Machine-learning estimates, not calculations

A-Nd2O3(0001) grown on cubic BaS(100) by surrogate r2SCAN+rVV10 => work of separation per unit area 0.6 J/m^2
Pt3Sn(111) in contact with paratellurite-type TeO2(101) by surrogate r2SCAN+rVV10 (remark: this method failed a lab check: a work of adhesion's change between two substrates) => interface separation energy 0.83 J/m^2
CuAu-I-type MnPt(101) grown on C11b TaNi2(001) by surrogate r2SCAN+rVV10 => work of separation per unit area 3.9 J/m^2
Pm-3m YAg(100) on F-43m BeSe(100) by surrogate r2SCAN+rVV10 (remark: this method failed a lab check: work of separation) => work of separation per unit area 2.13 J/m^2
I-42d AgGaS2(101) on P4mm BaTiO3(110) by surrogate r2SCAN+rVV10 => work of separation per unit area 0.9 J/m^2
tetragonal Mn2Au(001) grown on trigonal ZrTe2(0001) by surrogate r2SCAN+rVV10 => work of separation per unit area 1.3 J/m^2
R-3m Sb(0001) on P63mc CdS(0001)A by surrogate r2SCAN+rVV10 (remark: this method failed a lab check: work of separation) => work of separation per unit area 0.34 J/m^2
Cd(0001) in contact with GeO2(100) (rutile type) by surrogate r2SCAN+rVV10 (remark: this method failed a lab check: a work of adhesion's change between two substrates) => interface separation energy 0.53 J/m^2
tetragonal Pd4S(100) grown on rhombohedral CdCN2(11-20) by surrogate r2SCAN+rVV10 (remark: this method failed a lab check: work of separation) => work of separation per unit area 1.29 J/m^2
orthorhombic perovskite NdScO3(001) grown on cubic CdS(110) by surrogate r2SCAN+rVV10 => work of separation per unit area 1.24 J/m^2
orthorhombic CrB(111) grown on rhombohedral CdCN2(01-12) by surrogate r2SCAN+rVV10 (remark: this method failed a lab check: work of separation) => work of separation per unit area 0.96 J/m^2
hexagonal CdS(0001)A grown on cubic GaAs(111)B by surrogate r2SCAN+rVV10 => work of separation per unit area 1.48 J/m^2
orthorhombic RuP2(010) grown on orthorhombic CsS(011) by surrogate r2SCAN+rVV10 => work of separation per unit area 0.36 J/m^2
P6/mmm YCo5(10-10) on Fm-3m Pb(111) by surrogate r2SCAN+rVV10 => work of separation per unit area 2.56 J/m^2
face-centered cubic Ac(100) grown on tetragonal BaTiO3(110) by surrogate r2SCAN+rVV10 (remark: this method failed a lab check: work of separation) => work of separation per unit area 1.63 J/m^2
Cmcm ZrSi(010) on Fm-3m ZrB12(111) by surrogate r2SCAN+rVV10 => work of separation per unit area 3.85 J/m^2
rhombohedral B13C2(01-12) grown on monoclinic Ni3Sn4(100) by surrogate r2SCAN+rVV10 => work of separation per unit area 3.63 J/m^2
tetragonal Hf2Si(001) grown on tetragonal Ti4O5(001) by surrogate r2SCAN+rVV10 => work of separation per unit area 3.3 J/m^2
cubic Laves phase LuIr2(110) grown on orthorhombic CaTiO3(001) by surrogate r2SCAN+rVV10 (remark: this method failed a lab check: work of separation) => work of separation per unit area 2.44 J/m^2
Ca(111) in contact with TaN-ended TaN(0001) (ε-TaN type) by surrogate r2SCAN+rVV10 (remark: this method has passed no lab check, and failed one on pairs that react) => interface separation energy 3.31 J/m^2
γ-Ni(100) grown on tetragonal RbAlF4(111) by surrogate r2SCAN+rVV10 (remark: this method failed a lab check: work of separation) => work of separation per unit area 0.57 J/m^2
monoclinic Pt6Si5(001) grown on tetragonal PtS(110) by surrogate r2SCAN+rVV10 (remark: this method failed a lab check: work of separation) => work of separation per unit area 2.36 J/m^2
orthorhombic VB(010) grown on orthorhombic CaTi2O4(021) by surrogate r2SCAN+rVV10 => work of separation per unit area 4.02 J/m^2
P63/mmc Be(10-10) on I4/mcm Nb5Ge3(110) by surrogate r2SCAN+rVV10 => work of separation per unit area 4.05 J/m^2
413 MAX phase AlTi4N3(0001) grown on α-CaF2(110) by surrogate r2SCAN+rVV10 (remark: this method failed a lab check: work of separation) => work of separation per unit area 0.73 J/m^2
tetragonal SrHCl(001) grown on orthorhombic Ba5Sb4(100) by surrogate r2SCAN+rVV10 => work of separation per unit area 0.31 J/m^2
C49 HfGe2(010) grown on cubic BaF2(111) by surrogate r2SCAN+rVV10 (remark: this method failed a lab check: work of separation) => work of separation per unit area 0.73 J/m^2
rhombohedral CuGaO2(01-12) grown on cubic PbS(111) by surrogate r2SCAN+rVV10 => work of separation per unit area 0.4 J/m^2
face-centered cubic Rh(111) grown on cubic InP(110) by surrogate r2SCAN+rVV10 (remark: this method failed a lab check: work of separation) => work of separation per unit area 3.03 J/m^2
C11b TaNi2(001) grown on rhombohedral AgInO2(01-12) by surrogate r2SCAN+rVV10 (remark: this method failed a lab check: work of separation) => work of separation per unit area 2.5 J/m^2
P-Ti3AlC(111) grown on γ-Mg2GeO4(111) by surrogate r2SCAN+rVV10 (remark: this method failed a lab check: work of separation) => work of separation per unit area 3.75 J/m^2
cubic BaZrO3(100) grown on cubic SiC2N4(100) by surrogate r2SCAN+rVV10 => work of separation per unit area 1.14 J/m^2